SrCa2B3As2Pt8 in Pnnm, no. 58 was studied in ML-r²SCAN+rVV10, where its shear modulus μ equals 51 GPa.